compound; symmetry; system; functional; remark; result
CdSe(0001)/WIr interface; -; -; ML-r²SCAN; -; specific interfacial energy 1.5 J/m²
(110)-oriented Ti2Au6Al surface; P42/mnm, tetragonal; -; ML-r²SCAN; -; work function φ 4.7 eV
Ti3Mo3Si2; R32, rhombohedral; -; ML-r²SCAN; -; ΔH_f -0.5 eV per atom
monolayer GaS in contact with graphite; -; -; ML-r2SCAN+rVV10 with HSE06 band edges; this method failed a lab check; Schottky barrier Φ_n 1.0 eV
(10-12)-oriented Ni7Cu2 surface; P-31m, trigonal; -; ML-r²SCAN; -; work function φ 4.8 eV
HfVGaC; P-3m1, trigonal; -; ML-r2SCAN, quasi-harmonic to first order; -; average linear CTE at 300 K (r2SCAN) 8 ×10⁻⁶ K⁻¹
monolayer PdS2 in contact with Co(0001); -; -; ML-r2SCAN+rVV10 with HSE06 band edges; this method failed a lab check; Schottky barrier Φ_n 0.8 eV
Sr3ZnSb2O9; P-3m1, trigonal; oxygen diffusion via vacancies, ion charge: -2, path: the easiest; ML-r2SCAN on a learned potential's paths; -; activation energy for migration 0.7 eV
Sc4Ge4NO2F27; P1; -; ML-r2SCAN+rVV10; -; electron effective mass 30 m0
non-crystalline Ga21.3Ti18.9O40.1N19.7; -; -; ML-r²SCAN; a learned potential made the glass; ΔE_form -2.0 eV per atom
non-crystalline Al20.8Hf13.5Si6.5O34.9N24.3; -; -; ML-r2SCAN with HSE06's shift; "a learned potential made the glass; this method failed a lab check"; predicted E_Tauc 4.1 eV
(041)-oriented Rb2ZrS3 surface; Cmcm, orthorhombic; -; ML-r2SCAN+rVV10; -; valence band maximum below the vacuum level 4.6 eV
(001)-oriented Ba2GeO3 surface; Pm, monoclinic; -; ML-r²SCAN; -; E_surf 0.5 J/m²
amorphous Bi64Mg36 oxynitride with 50% N; -; -; ML-r2SCAN with HSE06's shift; "a learned potential made the glass; this method failed a lab check"; predicted E_Tauc 2.2 eV
Mg3Zr16Pd3Pt2; R-3, rhombohedral; -; ML-r²SCAN; -; bare plasma frequency ω_pl 2.1 eV
amorphous Sb19Ge6Se75; -; -; ML-r2SCAN+D3; a learned potential made the glass; ΔE_form -0.1 eV per atom
Ni3Zn; Pm-3m, cubic; paired Ni-on-Zn and Zn-on-Ni antisites, charge: 0; ML-r²SCAN; -; ΔE for site exchange of a nearby atom pair 0.3 eV
TaMnIrGa; F-43m, cubic; vacant manganese site; ML-HSE06; further charges may be stable; (0/+) thermodynamic transition level above the valence band edge 0.4 eV
Ca2ZnP2; P63/mmc, hexagonal; carbon replacing phosphorus, growth conditions giving the lowest defect formation energy; ML-r2SCAN with HSE06 band edges; further charges may be stable; midgap formation energy 2.3 eV
Mg14GaCoCuNi2O20; P-1, triclinic; temperature: 300 K; ML-r2SCAN+U; -; κ_L (isotopically pure) 18 W/(m K)
SiO2/HfO2 (amorphous, dipole layer: Pm oxide, cation dose: 10.9×10¹⁴/cm²); -; -; ML-r²SCAN; "a learned potential made the glass; this method failed a lab check; the HfO2 is largely crystalline"; gate threshold voltage shift -0.55 V
Er2PtAu; Pmc21, orthorhombic; -; ML-r²SCAN; -; incompressibility 106 GPa
dimagnesium silicate (Mg2SiO4); Pnma, orthorhombic; antimony replacing silicon; an ML model of the study of a defect (r2SCAN, against HSE06's band edges, with one trapped carrier's self-interaction removed); further charges may be stable; defect formation energy at mid-gap under the most favorable growth conditions 1.8 eV
PNF2; Cmc21, orthorhombic; zinc interstitial, growth conditions giving the lowest defect formation energy; ML-r2SCAN+rVV10 with HSE06 band edges; further charges may be stable; midgap formation energy 4.0 eV
YRu4Ge2; P42/mnm; -; ML-r²SCAN; -; predicted E_g 0.0 eV
a-SiO2/(Dy,Tm)O_x/a-HfO2 (Dy:Tm = 50:50 in the interlayer); -; -; ML-r²SCAN; "a learned potential made the glass; this method failed a lab check; the HfO2 is largely crystalline"; gate threshold voltage shift -0.32 V
Zr3NbAs4; Pm-3m, cubic; -; ML-PBEsol; -; incompressibility 138 GPa
Mg4RuO5; C2/m, monoclinic; magnesium self-interstitial; ML-r2SCAN with HSE06 band edges; further charges may be stable; (0/+) thermodynamic transition level above the valence band edge 2.2 eV
Ba5In2Sb; I4/mcm, tetragonal; -; ML-r²SCAN; -; ΔH_f -0.7 eV per atom
Bi6TeS12; R-3, rhombohedral; -; ML-HSE06; -; electronic dielectric constant 10
elemental gallium (Ga); Fm-3m, cubic; single ruthenium impurity atom; ML-r²SCAN; -; enthalpy of solution from the pure element -0.6 eV
Li2SiOSe2; Cmc21; -; ML-r²SCAN; -; electronic part of the relative permittivity at the r²SCAN level 4.0